A fitted model's guesses for real and hypothetical materials (not calculations)

[ML-HSE06 + spin-orbit coupling] interface of In0.625Ga0.375Sb with AlAs0.25Sb0.75, (110) orientation, at the in-plane lattice constant of InAs (remark: this method failed a lab check): conduction-band edge of the second layer above that of the first layer = 0.47 eV
[ML-HSE06 + spin-orbit coupling] interface of GaAs0.5Sb0.5 with In0.625Ga0.375As0.5Sb0.5, (001) orientation, at the in-plane lattice constant of InP (remark: this method failed a lab check): conduction-band edge of the second layer above that of the first layer = -0.25 eV
[ML-HSE06 + spin-orbit coupling] interface of In0.5625Ga0.4375As0.875P0.125 with GaAs0.5625Sb0.4375, (001) orientation, at the in-plane lattice constant of GaSb (remark: this method failed a lab check): conduction-band edge of the second layer above that of the first layer = 0.27 eV
[ML-HSE06 + spin-orbit coupling] GaAs/Hg0.625Cd0.375S0.875Te0.125 on In0.375Ga0.625As(001) (remark: this method failed a lab check): conduction-band edge of the second layer above that of the first layer = -0.84 eV
[ML-HSE06 + spin-orbit coupling] interface of In0.875Al0.125As0.1875P0.8125 with AlAs0.125Sb0.875, (001) orientation, at the in-plane lattice constant of InAs (remark: this method failed a lab check): conduction-band edge of the second layer above that of the first layer = 0.85 eV
[ML-HSE06 + spin-orbit coupling] Si0.875Sn0.125/Si0.125Ge0.875 on Ge(001) (remark: this method failed a lab check): conduction-band edge of the second layer above that of the first layer = 0.51 eV
[ML-HSE06 + spin-orbit coupling] interface of GaAs0.875P0.125 with Al0.1875Ga0.8125P, (001) orientation, at the in-plane lattice constant of ZnS0.6875Se0.3125 (remark: this method failed a lab check): conduction-band edge of the second layer above that of the first layer = -0.11 eV
[ML-HSE06 + spin-orbit coupling] Al0.875Ga0.125As/In0.375Al0.5Ga0.125P on GaAs(001) (remark: this method failed a lab check): conduction-band edge of the second layer above that of the first layer = -0.10 eV
[ML-HSE06 + spin-orbit coupling] interface of In0.1875Ga0.8125As0.5625P0.4375 with Al0.25Ga0.75As0.5P0.5, (001) orientation, at the in-plane lattice constant of GaAs (remark: this method failed a lab check): conduction-band edge of the second layer above that of the first layer = 0.17 eV
[ML-HSE06 + spin-orbit coupling] interface of In0.5Ga0.5As with Zn0.1875Mg0.8125Se, (001) orientation, at the in-plane lattice constant of InP (remark: this method failed a lab check): conduction-band edge of the second layer above that of the first layer = 0.92 eV
[ML-HSE06 + spin-orbit coupling] interface of InAs0.75P0.25 with In0.125Al0.875As0.375Sb0.625, (001) orientation, at the in-plane lattice constant of InP (remark: this method failed a lab check): conduction-band edge of the second layer above that of the first layer = 0.99 eV
[ML-HSE06 + spin-orbit coupling] interface of In0.875Al0.125P0.9375Sb0.0625 with In0.25Al0.75As0.6875Sb0.3125, (110) orientation, at the in-plane lattice constant of InP (remark: this method failed a lab check): conduction-band edge of the second layer above that of the first layer = 0.55 eV
[ML-HSE06 + spin-orbit coupling] InAs0.125P0.875/Al0.25Ga0.75As0.0625Sb0.9375 on InP(001) (remark: this method failed a lab check): conduction-band edge of the second layer above that of the first layer = 0.68 eV
[ML-HSE06 + spin-orbit coupling] interface of In0.625Ga0.375As with AlAs, (110) orientation, at the in-plane lattice constant of InP (remark: this method failed a lab check): conduction-band edge of the second layer above that of the first layer = 0.77 eV
[ML-HSE06 + spin-orbit coupling] interface of Zn0.25Cd0.75S0.8125Se0.1875 with In0.4375Al0.5625As0.1875Sb0.8125, (001) orientation, at the in-plane lattice constant of In0.125Ga0.875P (remark: this method failed a lab check): conduction-band edge of the second layer above that of the first layer = 0.26 eV
[ML-HSE06 + spin-orbit coupling] interface of GaAs0.25Sb0.75 with Al0.4375Ga0.5625As0.25Sb0.75, (110) orientation, at the in-plane lattice constant of GaAs (remark: this method failed a lab check): conduction-band edge of the second layer above that of the first layer = 0.04 eV
[ML-HSE06 + spin-orbit coupling] interface of GaAs0.25P0.75 with Ge, (001) orientation, at the in-plane lattice constant of GaAs (remark: this method failed a lab check): conduction-band edge of the second layer above that of the first layer = -0.10 eV
[ML-HSE06 + spin-orbit coupling] interface of InAs with Al0.6875Ga0.3125As0.5625Sb0.4375, (110) orientation, at the in-plane lattice constant of InP (remark: this method failed a lab check): conduction-band edge of the second layer above that of the first layer = 1.08 eV
[ML-HSE06 + spin-orbit coupling] interface of Al0.5625Ga0.4375As0.9375Sb0.0625 with In0.9375Al0.0625As0.75P0.25, (001) orientation, at the in-plane lattice constant of InP (remark: this method failed a lab check): conduction-band edge of the second layer above that of the first layer = -0.71 eV
[ML-HSE06 + spin-orbit coupling] interface of GaAs0.125P0.875 with InAs, (001) orientation, at the in-plane lattice constant of Al0.0625Ga0.9375Sb (remark: this method failed a lab check): conduction-band edge of the second layer above that of the first layer = -0.33 eV
[ML-HSE06 + spin-orbit coupling] Al0.375Ga0.625As/AlAs on InP(001) (remark: this method failed a lab check): conduction-band edge of the second layer above that of the first layer = 0.03 eV
[ML-HSE06 + spin-orbit coupling] interface of Si0.03125Ge0.96875 with Si0.96875Sn0.03125, (001) orientation, at the in-plane lattice constant of Si0.75Ge0.25 (remark: this method failed a lab check): conduction-band edge of the second layer above that of the first layer = -0.46 eV
[ML-HSE06 + spin-orbit coupling] interface of InAs0.0625P0.9375 with In0.625Al0.125Ga0.25As, (001) orientation, at the in-plane lattice constant of InP (remark: this method failed a lab check): conduction-band edge of the second layer above that of the first layer = -0.21 eV
[ML-HSE06 + spin-orbit coupling] interface of In0.6875Ga0.3125As0.8125Sb0.1875 with GaP0.25Sb0.75, (001) orientation, at the in-plane lattice constant of InP (remark: this method failed a lab check): conduction-band edge of the second layer above that of the first layer = 0.79 eV
[ML-HSE06 + spin-orbit coupling] interface of In0.1875Al0.125Ga0.6875As with AlAs, (001) orientation, at the in-plane lattice constant of InP (remark: this method failed a lab check): conduction-band edge of the second layer above that of the first layer = 0.38 eV
[ML-HSE06 + spin-orbit coupling] interface of Hg0.25Cd0.75Se with Hg0.4375Zn0.5625Se0.125Te0.875, (001) orientation, at the in-plane lattice constant of InP (remark: this method failed a lab check): conduction-band edge of the second layer above that of the first layer = 0.75 eV
[ML-HSE06 + spin-orbit coupling] interface of Si0.8125Ge0.1875 with Si0.96875Sn0.03125, (110) orientation, at the in-plane lattice constant of Si0.75Ge0.25 (remark: this method failed a lab check): conduction-band edge of the second layer above that of the first layer = -0.08 eV
[ML-HSE06 + spin-orbit coupling] interface of GaAs0.8125P0.1875 with Al0.5625Ga0.4375As0.6875P0.3125, (001) orientation, at the in-plane lattice constant of Si (remark: this method failed a lab check): conduction-band edge of the second layer above that of the first layer = -0.11 eV
[ML-HSE06 + spin-orbit coupling] interface of Al0.6875Ga0.3125As with In0.125Al0.875As0.8125P0.1875, (110) orientation, at the in-plane lattice constant of InP (remark: this method failed a lab check): conduction-band edge of the second layer above that of the first layer = 0.03 eV
[ML-HSE06 + spin-orbit coupling] In0.5Ga0.5P/Si0.75Ge0.25 on Si0.5Ge0.5(001) (remark: this method failed a lab check): conduction-band edge of the second layer above that of the first layer = -0.46 eV
[ML-HSE06 + spin-orbit coupling] interface of In0.375Ga0.625As0.75P0.25 with In0.5Al0.5As0.875P0.125, (110) orientation, at the in-plane lattice constant of Ge (remark: this method failed a lab check): conduction-band edge of the second layer above that of the first layer = 0.17 eV
[ML-HSE06 + spin-orbit coupling] InP/AlAs0.75P0.25 on Al0.9375Ga0.0625P(110) (remark: this method failed a lab check): conduction-band edge of the second layer above that of the first layer = 0.16 eV